Estimates for ideal, clean interfaces

Q: What does ML-estimated r2SCAN+rVV10 give for P-6m2 TaN(10-10) on I4/mmm Hf3Te2(001)?
A: The work of separation is 0.47 J/m².

Task: estimate the ML-estimated r2SCAN+rVV10 result for a Fe₃Al (110) (Fm3̄m)/Mo (100) (Im3̄m) junction.
Answer: work of separation 4.39 J/m²

Task: estimate the ML-estimated r2SCAN+rVV10 result for the Al (001)/CaTiO₃ (001) interface (remark: this method failed a lab check: a work of adhesion's change between two substrates).
Answer: work of separation 1.1 J/m²

Q: What does ML-estimated r2SCAN+rVV10 give for an Y₃Ge₄ (001) (Cmcm)/Rh₂P (110) (Fm3̄m) junction?
A: The work of separation is 2.83 J/m².

Q: What does ML-estimated r2SCAN+rVV10 give for an IrO₂ (101) (P4₂/mnm)/PbSb₂O₆ (112̄0) (P3̄1m) junction (remark: this method failed a lab check: work of separation)?
A: The work of separation is 1.58 J/m².

Q: What does ML-estimated r2SCAN+rVV10 give for a CaPdF₆ (011̄2) (R3̄)/GaPO₄ (101̄0) (P3₁21) junction?
A: The work of separation is 0.7 J/m².

Task: estimate the ML-estimated r2SCAN+rVV10 result for P213 PtAl(110) on F-43m InAs(110) (remark: this method failed a lab check: work of separation).
Answer: work of separation 1.68 J/m²

Task: estimate the ML-estimated r2SCAN+rVV10 result for a ThTe (110) (Pm3̄m)/Ti₂N (110) (P4₂/mnm) junction.
Answer: work of separation 2.41 J/m²